Surrogate-model predictions

* monoclinic hafnium(IV) oxide, (Ni_i + N_O) complex: ML-DFT-HSE06 binding energy (positive if they attract) (N_O(-1) + Ni_i(-1) → N_O–Ni_i(-2)) 0.12 eV